At the ML-HSE06 level, a (001)-oriented monoclinic Ga3 O7 Sr1 Y1 surface (No. 4) (from the bulk band edges) shows an ionisation energy of 7.3 eV.

According to ML-r2SCAN+rVV10, the (01-18) surface of Sr3Ta2O8 (R-3m) has a surface energy σ of 0.9 J/m².

According to ML-r2SCAN+rVV10, monoclinic Ge7 Na14 P19 Rb1 Sn7 (No. 6) has a predicted band-gap energy of 1.2 eV.

According to ML-r2SCAN+rVV10, monoclinic Ag2 Br3 Hg1 I1 (No. 8) has an average electron effective mass of 0.3 m₀.